Surrogate-model predictions

Crystal, Space group, System, Functional, Remark, Result
β-gallium oxide, C2/m, C_Ga–N_O complex, ML-DFT-HSE06, shallow levels aren't counted, (2+/4+) level relative to the valence band maximum 1.32 eV
LaAlO3, R-3c, "vanadium migration by the interstitial mechanism, rhombohedral, charge +5", ML-DFT-r2SCAN, -, migration barrier 2.54 eV
wurtzite gallium nitride, -, "interstitial P (P_i) diffusion, charge state +5", ML-estimated DFT-r2SCAN, -, migration barrier 2.24 eV
ferroelectric orthorhombic hafnium oxide, -, Mn_Hf–Re_Hf complex, ML-predicted DFT-HSE06, -, "pairing energy ((Mn_Hf-Re_Hf)′′ formed from Mn_Hf′′ + Re_Hf^×, positive means attraction) 0.3 eV"
orthorhombic disilicon dinitride oxide, -, "interstitial Hf (Hf_i) diffusion, charge state +1", estimated DFT-r2SCAN, -, migration barrier 1.11 eV
zinc-blende ZnSe, -, Ca_Zn–V_Se complex, surrogate DFT-HSE06, shallow levels aren't counted, (0/2+) level relative to the valence band maximum 1.32 eV
zinc-blende gallium antimonide, F-43m, C_Ga–Si_Ga complex, ML-estimated DFT-HSE06, shallow levels aren't counted, (0/2+) level relative to the valence band maximum 0.39 eV
wurtzite ZnO, P63mc, Be on Zn's site next to C on O's site, ML-DFT-HSE06, shallow levels aren't counted, (−/0) level relative to the valence band maximum 2.07 eV
TiO2, P42/mnm, "Cl migration by the interstitial mechanism, rutile, charge +3", ML-estimated DFT-r2SCAN, -, migration barrier 1.22 eV
beta-silicon nitride, -, Ga_N–O_i complex, ML-predicted DFT-HSE06, -, "pairing energy ((Ga_N-O_i)′ formed from Ga_N^× + O_i′, positive means attraction) 2.55 eV"
c-boron nitride, -, Ti_B–K_i complex, estimated DFT-HSE06, -, "pairing energy ((Ti_B-K_i)^× formed from Ti_B′ + K_i^•, positive means attraction) 1.72 eV"
wurtzite beryllium oxide, -, "vacancy-mediated Zr diffusion on the Be sublattice, charge state -2", estimated DFT-r2SCAN, -, migration barrier 2.46 eV
ZrSiO4, I41/amd, Li on Si's site next to Na on Si's site, surrogate DFT-HSE06, shallow levels aren't counted, (4−/2−) level relative to the valence band maximum 3.06 eV
bixbyite indium oxide, -, Ni_In–S_O complex, ML-estimated DFT-HSE06, -, "pairing energy ((Ni_In-S_O)^••••• formed from Ni_In^• + S_O^••••, positive means attraction) 2.82 eV"
low quartz (silica), -, Ge_Si–Si_O complex, surrogate DFT-HSE06, -, "pairing energy ((Ge_Si-Si_O)^••• formed from Ge_Si^× + Si_O^•••, positive means attraction) 2.76 eV"
2H-molybdenum disulfide, -, Nb_Mo–P_Mo complex, ML-predicted DFT-HSE06, shallow levels aren't counted, (2−/−) level relative to the valence band maximum 0.7 eV